Machine-learning estimates, not calculations

surrogate HSE06 gives a defect pair of an As-on-Ga antisite and a substitutional Mo impurity at the Ga site (As_Ga–Mo_Ga) in zinc blende GaAs (space group F-43m) a binding energy (positive if they attract) (between neutral defects) of 0.34 eV. estimated HSE06 predicts that As on N's site next to Hf on Al's site in wurtzite AlN (space group P63mc) has a binding energy (positive if they attract) (As_N(0) + Hf_Al(0) → As_N–Hf_Al(0)) of 0.42 eV. ML-r2SCAN predicts that migration of the Se interstitial in diamond-cubic C (q=+2) has a migration barrier of 4.83 eV. estimated HSE06 gives a defect pair of a substitutional Ag impurity at the Hf site and a substitutional Mg impurity at the Hf site (Ag_Hf–Mg_Hf) in HfO2 (space group Pca21) (remark: shallow levels aren't counted) a transition level above valence band (-1/-2) of 1.54 eV. surrogate HSE06 gives a defect pair of a substitutional Ag impurity at the Si site and a substitutional Sc impurity at the Si site (Ag_Si–Sc_Si) in zinc blende Si0.5Ge0.5 (space group F-43m) (alloy with ordered site occupancy) a binding energy (positive if they attract) (Ag_Si(-2) + Sc_Si(-1) → Ag_Si–Sc_Si(-3)) of -0.4 eV. ML-HSE06 gives a defect pair of a substitutional Sc impurity at the Ge site and a Ge vacancy defect (Sc_Ge–Vac_Ge) in alpha-quartz GeO2 a binding energy (positive if they attract) (Sc_Ge(-1) + v_Ge(-2) → Sc_Ge–v_Ge(-3)) of 0.05 eV. surrogate HSE06 gives a defect pair of a substitutional Cl impurity at the S site and a substitutional Si impurity at the W site (Cl_S–Si_W) in 2H-WS2 a binding energy (positive if they attract) (Cl_S(+1) + Si_W(-1) → Cl_S–Si_W(0)) of 1 eV. ML-predicted HSE06 gives P on O's site next to interstitial N in monoclinic ZrO2 (space group P21/c) (remark: shallow levels aren't counted) a transition level below conduction band (-2/-3) of 1.22 eV. ML-HSE06 predicts that a defect pair of a substitutional Hf impurity at the Mg site and a substitutional La impurity at the Mg site (Hf_Mg–La_Mg) in periclase (MgO) has a binding energy (positive if they attract) (Fermi level at mid-gap) of -0.8 eV. surrogate HSE06 gives a defect pair of a substitutional I impurity at the N site and a substitutional Mg impurity at the Ga site (I_N–Mg_Ga) in alpha-GaN a binding energy (positive if they attract) (between neutral defects) of 3.98 eV. estimated r2SCAN predicts that diffusion of the Sn_C-Vac_C complex in 4H-SiC (q=0) has a migration barrier of 4.77 eV. ML-estimated HSE06 predicts that a defect pair of a substitutional As impurity at the F site and a substitutional Re impurity at the Ca site (As_F–Re_Ca) in fluorite CaF2 has a binding energy (positive if they attract) (between neutral defects) of 4.62 eV. ML-estimated HSE06 predicts that a defect pair of substitutional Sc and a Cr interstitial (Sc_Si–Cr_i) in diamond cubic Si (space group Fd-3m) has a binding energy (positive if they attract) (Fermi level at the conduction band's bottom) of 0.85 eV. estimated HSE06 predicts that a defect pair of a substitutional Fe impurity at the Al site and a substitutional Zn impurity at the Al site (Fe_Al–Zn_Al) in α-Al2O3 (space group R-3c) has a binding energy (positive if they attract) (between neutral defects) of 0.78 eV. estimated r2SCAN predicts that diffusion of the C_N-Vac_N complex in orthorhombic Si2N2O (q=-2) has a migration barrier of 4.54 eV. estimated r2SCAN predicts that Pd migration by the interstitial mechanism in ZrSiO4 (space group I41/amd) (zircon-type, charge 0) has a migration barrier of 0.14 eV. estimated HSE06 predicts that a defect pair of a substitutional I impurity at the N site and a H interstitial (I_N–H_i) in β-Si3N4 (space group P63/m) (remark: shallow levels aren't counted) has a transition level above valence band (+1/-1) of 4.39 eV.